Estimates for ideal, clean interfaces

Task: estimate the ML-predicted r2SCAN+rVV10 result for B2 TbMg(110) on an orthorhombic PtSi(101) substrate.
Answer: work of separation 3.29 J/m²